Predictions of a model fitted to DFT for known or invented materials (not calculations)

Calculations on RbMnCl3 [No. 62] with ML-HSE06 hybrid DFT yield an electronic permittivity of 2.90.
With ML-HSE06 hybrid DFT, we obtain for SrTmGaO4 [No. 62] an electronic permittivity of 3.34.
With ML-r2SCAN meta-GGA, we obtain for LuZnAsO5 [P1] an electronic permittivity of 3.59.
With ML-r2SCAN meta-GGA, we obtain for CsCeSiSe4 [No. 19] an electronic permittivity by r2SCAN of 4.79.
With ML-r2SCAN meta-GGA, we obtain for Na32Ga8Ge7Te25Se4 [No. 197] an electronic permittivity by r2SCAN of 6.52.
With ML-r2SCAN meta-GGA, we obtain for Ba2Li2Co4Te3SeO21 [No. 2] an electronic permittivity of 4.22.
Calculations on Li3Ba3GaAs4 [P-1] with ML-r2SCAN and r2SCAN+rVV10 yield an electronic permittivity of 8.4.
Calculations on Li4Hf3O7(O2) [No. 19] with ML-r2SCAN0 yield an electronic permittivity of 3.25.
With ML-r2SCAN meta-GGA, we obtain for Cs6ScCo3Sn4Se9S2 [P-1] an electronic permittivity by r2SCAN of 5.87.
Calculations on Fe2(TeO3)3 [P63/m] with ML-HSE06 hybrid DFT yield an electronic permittivity of 4.01.
With ML-HSE06 hybrid DFT, we obtain for K2TlBi3Pb3Se9 [No. 11] an electronic permittivity of 11.3.
With ML-HSE06 hybrid DFT, we obtain for Y3O4Br [No. 63] an electronic permittivity of 3.50.